Machine-learning estimates, not calculations

WSe2(0001)/Ge(100) stack by ML-predicted r2SCAN+rVV10 => work of separation 0.4 J/m²
BeTe(100)/SnF4(001) stack by ML-predicted r2SCAN+rVV10 => work of separation 1.2 J/m²
Pt(110)/SnF4(001) stack by ML-predicted r2SCAN+rVV10 (remark: this method failed a lab check: work of separation) => work of separation 0.5 J/m²
C2/m CoGe(110) on Pnma SrRuO3(010) by ML-predicted r2SCAN+rVV10 => work of separation 2.5 J/m²